Estimated by a model fitted to DFT

[ML-estimated HSE06] ZrSiO4 (I41/amd), complex of Mg at a Si site and Mg replacing a Zr atom: binding energy of the complex formed via Mg_Si(-1) + Mg_Zr(-2) → Mg_Si–Mg_Zr(-3) = -0.03 eV
[ML-predicted HSE06] h-BN (P63/mmc), Be replacing a B atom paired with Br replacing a N atom: binding energy (positive if they attract) (Be_B(-1) + Br_N(0) → Be_B–Br_N(-1)) = 0.99 eV
[ML-HSE06] polar orthorhombic HfO2 (Pca21), complex of W substituting for Hf and Lu on the Hf sublattice at nearest-neighbour separation: binding energy (positive if they attract) (Lu_Hf(-1) + W_Hf(-4) → Lu_Hf–W_Hf(-5)) = -0.38 eV
[estimated HSE06] wurtzite ZnO, Mg occupying one Zn site and the C interstitial on neighbouring sites: neutral-state association energy = 0.11 eV